Estimated by a model fitted to DFT

crystal & symmetry & case & theory & remark & result \\
\hline
zinc-blende gallium phosphide & - & Ti–vacancy defect pair (Ti$_\text{Ga}$–V$_\text{Ga}$) & surrogate HSE06 & shallow levels aren't counted & transition level ε(2-/3-) measured from the VBM 1.86 eV \\
BN & F-43m & Mn on B's site next to a vacancy of N & ML-estimated HSE06 & shallow levels aren't counted & transition level ε(2+/+) measured from the VBM 0.95 eV \\
IGZO & P2/m, no. 10 & Mg replacing In paired with K replacing Zn, ordered alloy phase & surrogate HSE06 & shallow levels aren't counted & transition level ε(2+/+) measured from the VBM 0.07 eV \\
HfO2 & Pca21 & N on O's site next to P on Hf's site & ML-estimated HSE06 & shallow levels aren't counted & transition level ε(6+/4+) measured from the VBM 0.94 eV \\
β-silicon carbide & - & C–K defect pair (C$_\text{Si}$–K$_\text{Si}$) & ML-HSE06 & shallow levels aren't counted & transition level ε(-/2-) measured from the VBM 1.57 eV \\
α-alumina & R$\bar{3}$c, #167 & Ba–Cl defect pair (Ba$_\text{Al}$–Cl$_\text{O}$) & ML-predicted HSE06 & shallow levels aren't counted & transition level ε(+/0) measured from the VBM 1.35 eV \\
hafnon (hafnium silicate) & - & As–Fe defect pair (As$_\text{Si}$–Fe$_\text{Hf}$) & ML-HSE06 & shallow levels aren't counted & transition level ε(0/-) measured from the VBM 3.73 eV \\
wurtzite AlN & P63mc & C on N's site next to Mn on Al's site & ML-predicted HSE06 & shallow levels aren't counted & transition level ε(+/0) measured from the VBM 1.67 eV \\
wurtzite ZnO & P63mc & Mo on Zn's site next to Ti on Zn's site & ML-HSE06 & shallow levels aren't counted & transition level ε(5+/4+) measured from the VBM 0.36 eV \\
wurtzite gallium nitride & P6$_3$mc, #186 & Hf–F defect pair (Hf$_\text{Ga}$–F$_\text{i}$) & surrogate HSE06 & shallow levels aren't counted & transition level ε(2+/+) measured from the VBM 0.21 eV \\
rhombohedral LaAlO3 & R-3c & Li on Al's site next to Ni on Al's site & ML-HSE06 & shallow levels aren't counted & transition level ε(+/0) measured from the VBM 0.8 eV \\
α-beryllium oxide & - & As–Ga defect pair (As$_\text{O}$–Ga$_\text{Be}$) & surrogate HSE06 & shallow levels aren't counted & transition level ε(+/0) measured from the VBM 2.59 eV \\